1. ZrNb5SnS [P4/nmm]: ML-r2SCAN+rVV10 bulk modulus 128 GPa
2. Sr2LaPaS6 [R3]: ML-r2SCAN and r2SCAN+rVV10 electronic permittivity 5.2
3. BaSrMgAs2 [Cmc21]: ML-hybrid DFT (HSE06) predicted band gap 1.5 eV
4. CrSi2-type TaGe2(0001)/tetragonal AgIn5Se8(001) contact, fit 2: ML-r2SCAN+rVV10 with HSE06 band edges (remark: this method failed a lab check) electron barrier 0.2 eV
5. MgPtSc2O6 [R-3]: ML-DFT (r2SCAN) bulk modulus 166 GPa
6. Y2MgSe4 spinel, Mg antisite on the Y site (Mg_Y), in the growth that favours it most: ML-r2SCAN+rVV10 with HSE06 band edges (remark: further charges may be stable) formation energy with Fermi level in mid gap 0.6 eV
7. Cs2LiGaBi2 [P1], (11-1) face, from the bulk band edges: ML-r2SCAN+rVV10 ionization potential 2.8 eV
8. KDyO2 [R-3m]: ML-hybrid DFT (HSE06) (remark: 4f levels left out) predicted band gap 5.6 eV
9. Zr4ScVNi3As9 [Pc]: ML-DFT (r2SCAN) formation energy -0.9 eV/atom
10. Zr6Al8Zn7GaRh6 [P4/mmm]: ML-DFT (r2SCAN) bulk modulus 140 GPa
11. C13H13AgN2O2S [P-1], (01-1) face, from the bulk band edges: ML-DFT (r2SCAN) ionization potential 5.3 eV
12. L12 tantalum trialuminide, (111) face: ML-RPBE adsorption energy of O by RPBE -1.1 eV